According to ML-r²SCAN+rVV10, Fm-3m Cu(111) on P-3m1 HfSe2(0001) (remark: this method failed a lab check) has a separation work of 0.86 J/m2.

According to ML-r²SCAN+rVV10, P4/mbm V3B2(201) on Fdd2 Au2O3(010) (remark: this method failed a lab check) has a separation work of 5.84 J/m2.

At the ML-r²SCAN+rVV10 level, Nb2B3 (010) [Cmcm] grown on PrSF (001) [P4/nmm] (remark: this method failed a lab check) shows a separation work of 2.00 J/m2.

According to ML-r²SCAN+rVV10, InSe (0001) [P6_3/mmc] grown on Ca2PI (0001) [R-3m] (remark: this method failed a lab check) has a separation work of 0.13 J/m2.